A fitted model's guesses:

## cubic V [Pm-3n], tungsten dissolved at low concentration
ML-r²SCAN results
heat of solution from its element: 0.07 eV

## Pd, gallium dissolved at low concentration
ML-r²SCAN results
heat of solution from its element: -2.02 eV

## Bi [R-3m], dilute Sc solute
ML-r2SCAN+rVV10 results
heat of solution from its element: -0.10 eV

## Se [Fm-3m], dilute Bi solute
ML-r²SCAN results
heat of solution from its element: -0.57 eV